Within ML-r2SCAN meta-GGA, LiCdGeP2 (space group P-1) is found to have an elastic shear modulus of 28.0 GPa.
Within ML-r2SCAN meta-GGA, rhombohedral Sc2NiPd3 (space group R-3m, no. 166) is found to have an elastic shear modulus of 55 GPa.
Ba3Sr2Zn4F24 (space group C2/m) was studied in ML-r2SCAN meta-GGA, where its elastic shear modulus equals 23.7 GPa.
trigonal Ca2NdAgAsBr5 (space group P-3m1, no. 164) was studied in ML-r²SCAN+rVV10, where its elastic shear modulus equals 10.1 GPa.